{"compound": "Zr(0001) deposited on Co2Si-structured Ni2Si(210)", "method": "ML-r2SCAN+rVV10", "remark": "this method failed a lab check", "work of separation W_sep [J/m²]": 4.2}
{"compound": "SrCu3Al4O12", "space_group": "C2", "method": "ML-r2SCAN+U", "K0 [GPa]": 196}
{"compound": "Al0.1875Ga0.8125As/In0.3125Al0.3125Ga0.375Sb heterostructure, (001) orientation, at the in-plane lattice constant of GaSb", "method": "ML-HSE06+SOC", "remark": "this method failed a lab check", "electron barrier from Al0.1875Ga0.8125As into In0.3125Al0.3125Ga0.375Sb [eV]": 0.8}
{"compound": "C12H20O4", "space_group": "No. 4", "method": "ML-r2SCAN+rVV10", "valence-band hole effective mass [m0]": 7}
{"compound": "Fm-3m Cu(111) deposited on P4/nmm YOCl(001)", "method": "ML-r2SCAN+rVV10", "remark": "this method failed a lab check", "work of separation W_sep [J/m²]": 0.4}
{"compound": "CsFrTe", "space_group": "No. 129", "system": "missing Fr atom, at the defect's most favorable μ limit", "method": "ML-r2SCAN+rVV10 with HSE06 band edges", "remark": "further charges may be stable", "defect formation energy at mid-gap [eV]": 0.5}
{"compound": "GaNbO4", "space_group": "No. 12", "system": "missing O atom", "method": "ML-r2SCAN with HSE06 band edges", "remark": "further charges may be stable", "(1+/0) CTL above the VBM [eV]": 3.8}
{"compound": "P42/mnm MnF2(100) on P-3m1 MgBr2(0001)", "method": "ML-r2SCAN+rVV10 with HSE06 band edges", "hole barrier from MnF2 into MgBr2 [eV]": 0.4}